Estimates, from a fitted model

For each compound: ML-estimated lattice contribution to the thermal conductivity [W/(m K)]; ML-estimated Debye temperature [kelvins]
orthorhombic Rb$_{2}$ZnTe$_{2}$ (#72) 0.73, 141
Bi2NiSm (Cmcm) 2.01, 184
cubic Pr$_{0.85}$Os$_{3.2}$Co$_{0.8}$Sb$_{12}$ (#204) 1.45, 266
RbMgSb 2.48, 216
GeSnO$_{3}$ 15.6, 323
CeBi12Os4Rh12Pb15 0.98, 153
MgSiSb$_{2}$ 8.3, 245
tetragonal CuIn$_{0.1}$Al$_{0.9}$Te$_{2}$ (#122) 4.73, 226
BNaSe$_{2}$ 1.14, 185
Zr$_{0.8}$Ge$_{0.2}$As$_{1.4}$Se$_{0.5}$ 3.55, 324
LiWBr$_{6}$ 0.89, 131
InCu$_{0.62}$Ag$_{0.38}$Te$_{2}$ 2.04, 179
YbZnNi$_{4}$ 6.5, 322
Sr$_{0.01}$Eu$_{0.99}$Zn$_{2}$Sb$_{2}$ 1.76, 205
NdNb4S8 4.50, 362
orthorhombic Cu$_{0.01}$Sm$_{0.5}$Bi$_{1.5}$S$_{3}$ (#62) 0.98, 215